Machine-learning estimates, not calculations

compound & functional & remark & W_sep [J/m2] \\
\hline
fcc Co(100)/CuInS₂(101) & ML-r2SCAN+rVV10 & this method failed a lab check: work of separation & 2.3 \\
La₂BiO₂(103)/RuSb₂(010) & ML-r2SCAN+rVV10 & this method failed a lab check: work of separation & 0.8 \\
TaSb₂(10-1)/YRh₂(100) & ML-r2SCAN+rVV10 & - & 2.5 \\
P6/mmm YCu5(10-10) on R-3c InF3(10-14) & ML-r2SCAN+rVV10 & this method failed a lab check: work of separation & 3.5 \\
Pm-3m CoAl(110) on P63/mmc Ti2AlN(0001) & ML-r2SCAN+rVV10 & - & 4.9 \\
Rb₂Se(110)/KTaO₃(110) & ML-r2SCAN+rVV10 & - & 0.8 \\
Pm-3m YMg(100) on Pm-3m TiRu(100) & ML-r2SCAN+rVV10 & - & 3.7 \\
Ta₂AlC(0001)/Cu₂O(111) & ML-r2SCAN+rVV10 & this method failed a lab check: work of separation & 3.7 \\